# Estimates from a network trained on simulations for possibly hypothetical materials (not simulated directly)

ML-LDA predicts that a (310)-oriented surface of Sr$_2$Zn$_3$Ga$_2$ (C2/m) has a surface formation energy of 0.84 J m⁻².

ML-r2SCAN+rVV10 predicts that a (0001)-oriented surface of Ge$_3$Se$_2$S (P3m1) (from the bulk band edges) has a valence band maximum below the vacuum level of 4.64 eV.

ML-r2SCAN+U gives Fe$_2$Sc$_3$O$_8$ (P$\bar{1}$) a conduction-band effective mass of 5.5 m_e.

ML-r²SCAN predicts that NiGaSi4P4 (P1) has a ΔE$_f$ of -0.23 eV per atom.